Machine-learning estimates (not simulated directly)

interface of Bi0.5La0.5ScO3 with Sr0.5Ca0.5Sn0.25Ti0.75O3 on a (001) K0.5Ag0.5Ta0.75Sb0.25O3 substrate by an ML model of a dielectric-dependent hybrid + SOC (remark: this method failed a lab check) → electron barrier from the first layer into the second -0.9 eV
interface of NaTaO3 with KNbO3 on a (001) SrHfO3 substrate by an ML model of a dielectric-dependent hybrid + SOC (remark: this method failed a lab check) → electron barrier from the first layer into the second -0.9 eV